Estimates, from a fitted model

Table. ML-estimated thermal conductivity κ [W/(m K)].
TlAsH₄Cl₄ | 0.59
Tl₀.₉₄Mo₂.₈₂W₀.₁₈Se₃ | 1.34
La0.89Y0.11S | 27.4
Cu3NbS3.57Se0.43 | 2.91
Bi₀.₁₂Al₁.₈₈ZnTe₄ | 2.32
SrAl₂SiSe₆ | 0.75
Hf₀.₉₈Nb₀.₀₂C₀.₈₂ | 28.5
Cu₃NbS₃.₅₆Se₀.₄₄ | 2.89